Estimates, from a fitted model

For each compound: ML-estimated specific resistance [μΩ cm]; ML-estimated atomic volume [Å³/atom]; ML-estimated Debye temperature [K]; ML-estimated compression modulus [gigapascals]; ML-estimated heat of formation [eV/atom]
Sc2P2Pd = 90 17.21 391 114 -1.4
TbAsSe = 240 22.2 287 86 -1.6
La₃Ga₁₃Rh₄ = 56 18.01 312 104 -0.70
Lu₇Sc₂Se₂ = 90 25.6 213 63 -0.75
Ti₅Ni₀.₂₆Sb₂.₇₄ = 220 18.53 324 113 -0.63
NiFe₃S = 110 12.41 320 130 -0.22
ScSe₀.₀₆Pd₁.₉₄Ga = 49 15.96 258 129 -0.9
In₃Pt = 57 21.9 213 90 -0.41
NiSbO = 29 13.99 335 126 -0.8
In₂Sn₄Bi (P4/nnc, tetragonal) = 46 28.2 154 44.0 -0.06
CeNi₂GaB₂ (I4/mmm, tetragonal) = 48 12.82 426 150 -0.57
TbPtMoC = 90 15.67 309 188 -0.62
Ge₅TaPd = 72 17.05 335 124 -0.23
TiVGe = 74 15.12 454 139 -0.58
Nb₀.₇Mo₀.₃ (Im3̄m, cubic) = 12 17.14 321 198 -0.09
Eu₃Bi₂ = 290 36.6 161 36.5 -1.1
Sr₃PbN = 470 28.7 228 45.5 -0.79
CaV₂ = 67 19.80 286 74 0.13
Nd₃Re₆As₁₇ = 250 18.99 320 125 -0.44
ZnCo₀.₆Ni₉.₄P₃ = 66 11.32 376 186 -0.40
Y₈Cu₅ = 120 24.3 191 56 -0.24
Ca3Ru4Si4 = 78 18.36 351 99 -0.68
Sm₃Ir₄Ge₄ = 180 18.67 265 156 -0.9
BiAs = 110 28.1 173 44.3 -0.04